{"formula": "PdAuAl2", "sg": "P4/mmm", "xc": "ML-r2SCAN+rVV10", "estimated bandgap energy [eV]": 0.00}
{"formula": "BaLi2Zn", "sg": "R3m, rhombohedral", "xc": "ML-r2SCAN meta-GGA", "estimated bandgap energy [eV]": 0.00}
{"formula": "technetium mononitride", "sg": "P-62m, hexagonal", "xc": "ML-GGA-PBEsol", "estimated bandgap energy [eV]": 0.00}
{"formula": "Pb2Se2SrTe", "sg": "P-3m1, trigonal", "xc": "ML-r2SCAN+rVV10", "estimated bandgap energy [eV]": 1.49}
{"formula": "Ge2Ir2LaLu", "sg": "Pm, monoclinic", "xc": "ML-r2SCAN meta-GGA", "estimated bandgap energy [eV]": 0.00}
{"formula": "Ag2As2K3Na", "sg": "Pm, monoclinic", "xc": "ML-r2SCAN+rVV10", "estimated bandgap energy [eV]": 1.25}
{"formula": "Mn6V5W", "sg": "Cmmm, orthorhombic", "xc": "ML-r2SCAN meta-GGA", "estimated bandgap energy [eV]": 0.00}
{"formula": "Cr2Mn5Ni11O42Sr6", "sg": "P1, triclinic", "xc": "ML-r2SCAN+U", "estimated bandgap energy [eV]": 0.45}